Surrogate-model predictions

estimated HSE06 run on monoclinic ZrO2, P on O's site next to interstitial N finished: binding energy for P_O(+2) + N_i(0) → P_O–N_i(+2) = 3.03 eV
ML-r2SCAN run on zinc-blende CdTe, B_i in the 0 charge state finished: migration enthalpy = 0.72 eV
ML-HSE06 run on monoclinic HfO2, F_O substitutional defect in the first coordination shell of Si at a site normally held by O finished: binding energy (positive if they attract) (Fermi level at mid-gap) = 0.31 eV
ML-HSE06 run on diamond, 1NN complex of Sn substituting for C with one O atom in an interstitial position (remark: shallow levels aren't counted) finished: +1/0 level below the conduction band minimum = 4.81 eV
estimated HSE06 run on beta-SiC, Au substituting for Si next to one Be atom in place of a host Si atom finished: Fermi-level-dependent binding energy at the valence band's top = 0.6 eV
ML-estimated r2SCAN run on Si3N4 (P63/m), interstitial Sn diffusion, β-phase, charge +4 finished: migration enthalpy = 0.47 eV
ML-HSE06 run on rhombohedral LaAlO3, Li_La substitution next to a vacant Al site finished: binding energy of the complex formed via Li_La(-1) + v_Al(+2) → Li_La–v_Al(+1) = 1.31 eV
surrogate HSE06 run on silicon, Pt replacing a Si atom beside Ge in place of one Si atom (remark: shallow levels aren't counted) finished: position of the +2/+1 level above the VBM = 0.01 eV